Estimated by a model fitted to DFT

{"formula": "Ti(0001) on TaC(110) (rock salt structure)", "xc": "surrogate r2SCAN+rVV10", "remark": "this method has passed no lab check, and failed one on pairs that react", "reversible work per unit area to separate the interface into two free surfaces [J m⁻²]": 5.8}
{"formula": "Fm-3m Ni(111) on I41/amd YSi2(103)", "xc": "surrogate r2SCAN+rVV10", "work per unit area to separate the interface into two free surfaces [J m⁻²]": 3.3}
{"formula": "Im-3m Cs(110)/P2/c GdTaO4(010)", "xc": "surrogate r2SCAN+rVV10", "remark": "this method failed a lab check: work of separation", "work per unit area to separate the interface into two free surfaces [J m⁻²]": 0.8}
{"formula": "I-42m Cu2CdGeTe4(001)/P-4m2 InGaSb2(001) [zincblende (100)]", "xc": "surrogate r2SCAN+rVV10", "work per unit area to separate the interface into two free surfaces [J m⁻²]": 0.8}
{"formula": "I4/m Hf5Te4(110) on Pm-3m ErMg(100)", "xc": "surrogate r2SCAN+rVV10", "work per unit area to separate the interface into two free surfaces [J m⁻²]": 1.7}
{"formula": "Pm-3m ThTe(110) on Pm-3m NbRh3(111)", "xc": "surrogate r2SCAN+rVV10", "work per unit area to separate the interface into two free surfaces [J m⁻²]": 3.1}
{"formula": "Fm-3m Ir(100)/Fm-3m NaCl(110)", "xc": "surrogate r2SCAN+rVV10", "remark": "this method failed a lab check: work of separation", "work per unit area to separate the interface into two free surfaces [J m⁻²]": 0.7}
{"formula": "Pm-3m YPt3(111)/Im-3m V(110)", "xc": "surrogate r2SCAN+rVV10", "work per unit area to separate the interface into two free surfaces [J m⁻²]": 4.8}
{"formula": "P63/mmc Ti2AlN(0001) on Cmcm HfGe2(010)", "xc": "surrogate r2SCAN+rVV10", "work per unit area to separate the interface into two free surfaces [J m⁻²]": 4.6}
{"formula": "I4/mmm Ba2PbO4(001)/F-43m ZrCoBi(110)", "xc": "surrogate r2SCAN+rVV10", "work per unit area to separate the interface into two free surfaces [J m⁻²]": 2.2}
{"formula": "P4/mmm MnPt(101)/I4/mmm Ca4Sb2O(001)", "xc": "surrogate r2SCAN+rVV10", "remark": "this method failed a lab check: work of separation", "work per unit area to separate the interface into two free surfaces [J m⁻²]": 1.3}
{"formula": "P6/mmm TaB2(10-11)/I-42d CdSnP2(101)", "xc": "surrogate r2SCAN+rVV10", "remark": "this method failed a lab check: work of separation", "work per unit area to separate the interface into two free surfaces [J m⁻²]": 1.2}